# Neural-network predictions for possibly hypothetical materials (not calculations)

| compound | theory | remark | estimated Tauc gap [eV] |
|---|---|---|---|
| amorphous Si67Zr24Cu9 oxide | ML-r2SCAN with HSE06's shift | a learned potential made the glass; this method failed a lab check | 5.48 |
| a-B₀.₇₃P₀.₂₂Sr₀.₀₅O₁.₇ | ML-r2SCAN with HSE06's shift | a learned potential made the glass; this method failed a lab check | 7.62 |
| amorphous hafnium lutetium oxynitride (Hf₀.₆₉Lu₀.₃₁O₁.₀₄₁N₀.₅₃₆) | ML-r2SCAN with HSE06's shift | a learned potential made the glass; this method failed a lab check | 3.57 |
| a-Te₀.₆₇Ti₀.₂₃La₀.₁O₁.₉₅ | ML-r2SCAN with HSE06's shift | a learned potential made the glass; this method failed a lab check | 3.61 |
| amorphous Ta68Si21Hf11 oxide | ML-r2SCAN with HSE06's shift | a learned potential made the glass; this method failed a lab check | 4.85 |
| a-Hf₀.₄₆Si₀.₂₆Al₀.₁₉Zr₀.₀₉O₁.₉ | ML-r2SCAN with HSE06's shift | a learned potential made the glass; this method failed a lab check | 5.68 |
| amorphous La52B48 oxide | ML-r2SCAN with HSE06's shift | a learned potential made the glass; this method failed a lab check | 6.02 |
| amorphous Al50La37Si13 oxynitride with 47% N | ML-r2SCAN with HSE06's shift | a learned potential made the glass; this method failed a lab check | 3.86 |
| a-Ti₀.₆₆Ca₀.₂₁Ba₀.₁₃O₁.₆₆ | ML-r2SCAN with HSE06's shift | a learned potential made the glass; this method failed a lab check | 4.38 |
| a-Si₀.₅₃B₀.₂₉Y₀.₁₈O₁.₇₇ | ML-r2SCAN with HSE06's shift | a learned potential made the glass; this method failed a lab check | 6.75 |
| amorphous silicon aluminum strontium boron oxynitride (Si₀.₆₃Al₀.₁₅Sr₀.₁₂B₀.₁O₁.₁₄₉N₀.₄₀₄) | ML-r2SCAN with HSE06's shift | a learned potential made the glass; this method failed a lab check | 5.55 |
| a-Ta₀.₄₇Hf₀.₂₆Ge₀.₁₄Si₀.₁₃O₂.₂₃ | ML-r2SCAN with HSE06's shift | a learned potential made the glass; this method failed a lab check | 4.98 |
| a-Al₀.₃₇Hf₀.₃Zr₀.₂₃Si₀.₁O₁.₈₁ | ML-r2SCAN with HSE06's shift | a learned potential made the glass; this method failed a lab check | 5.52 |
| a-Zn₀.₅₈Ga₀.₂₂Al₀.₂O₁.₂₁ | ML-r2SCAN with HSE06's shift | a learned potential made the glass; this method failed a lab check | 2.94 |
| amorphous Pb56Bi33Ga11 oxide | ML-r2SCAN with HSE06's shift | a learned potential made the glass; this method failed a lab check | 2.81 |
| a-Te-Se (10 at.% Se, balance Te) | ML-r2SCAN with HSE06's shift | a learned potential made the glass; this method failed a lab check | 0.49 |
| amorphous boron barium oxynitride (B₀.₇₃Ba₀.₂₇O₀.₄₂N₀.₆₃) | ML-r2SCAN with HSE06's shift | a learned potential made the glass; this method failed a lab check | 4.14 |
| amorphous In88La12 oxide | ML-r2SCAN with HSE06's shift | a learned potential made the glass; this method failed a lab check | 2.28 |
| a-Zr₀.₆₅Si₀.₃₅Ox | ML-r2SCAN with HSE06's shift | a learned potential made the glass; this method failed a lab check | 5.37 |
| amorphous Si60Al21Mg12Ni7 oxynitride with 20% N | ML-r2SCAN with HSE06's shift | a learned potential made the glass; this method failed a lab check | 4.92 |
| a-Hf₀.₃₂Al₀.₂₉Mg₀.₂₁Sc₀.₁₈O₁.₅₅ | ML-r2SCAN with HSE06's shift | a learned potential made the glass; this method failed a lab check | 5.69 |
| amorphous silicon calcium oxynitride (Si₀.₈₈Ca₀.₁₂O₁.₅₃₆N₀.₂₂₉) | ML-r2SCAN with HSE06's shift | a learned potential made the glass; this method failed a lab check | 6.10 |
| a-Hf₀.₅₉La₀.₃₇Ba₀.₀₄O₁.₇₈ | ML-r2SCAN with HSE06's shift | a learned potential made the glass; this method failed a lab check | 5.45 |
| amorphous Sn38In33Zn23Mo6 oxide | ML-r2SCAN with HSE06's shift | a learned potential made the glass; this method failed a lab check | 2.52 |